Machine-learning estimates, not calculations

* orthorhombic Ba2ZnBi2(010)/monoclinic InTaO4(010) interface: surrogate r²SCAN+rVV10 W_sep 1.43 J/m^2
* tetragonal PtS(101)/scheelite ZrGeO4(001) interface: surrogate r²SCAN+rVV10 W_sep 0.56 J/m^2